# Surrogate-model predictions for possibly hypothetical materials

According to ML-r2SCAN+rVV10, the (071) B12N15Na surface [Amm2, No. 38] has an ionization potential of 5.17 eV.
At the ML-DFT-r2SCAN level, the (010) BeMgS2 surface [Pna21, No. 33] shows an ionization potential of 6.72 eV.
At the ML-DFT-r2SCAN level, the (01-15) surface of Na4BeP2 [R-3m] shows an ionization potential of 3.15 eV.
At the ML-DFT-r2SCAN level, the (001) Be3Cs2Te4 surface [Ibam, No. 72] shows an ionization potential of 2.06 eV.
According to ML-DFT-r2SCAN, the (001) GaHg4Mo2O12S surface [P4212, No. 90] has an ionization potential of 6.35 eV.
According to ML-DFT-r2SCAN, the (30-32) ordered Sr0.75Ca0.25Cl2 surface [P-62m, No. 189] has an ionization potential of 7.23 eV.
At the ML-r2SCAN+rVV10 level, the (011) surface of Cs2BaMgSe5 [Pnma] shows an ionization potential of 3.77 eV.
According to ML-DFT-r2SCAN, the (010) wolframite NiO4W surface has an ionization potential of 6.69 eV.
At the ML-DFT-r2SCAN level, the (11-26) GaTe5TlZn3 surface [R3m, No. 160] shows an ionization potential of 5.10 eV.
According to ML-r2SCAN+rVV10, the (001) CdCu2S4Si surface [Pnma, No. 62] has an ionization potential of 5.23 eV.
According to ML-DFT-r2SCAN, the (311) surface of Ba2AlNbO6 [Fm-3m] has an ionization potential of 5.06 eV.
At the ML-r2SCAN+rVV10 level, the (010) GaOPZn surface [Pna21, No. 33] shows an ionization potential of 5.47 eV.
At the ML-DFT-r2SCAN level, the (010) Ca2Ga2HgS3Se2 surface [P2, No. 3] shows an ionization potential of 5.68 eV.
According to ML-DFT-r2SCAN, the (2-1-12) AgMoO6Ta surface [P312, No. 149] has an ionization potential of 6.80 eV.
At the ML-r2SCAN+rVV10 level, the (010) surface of AlO(OH) [Pmn21] shows an ionization potential of 5.41 eV.
According to ML-DFT-r2SCAN, the (21-31) surface of Ca8Mg14BrF43 [P-31m] has an ionization potential of 6.89 eV.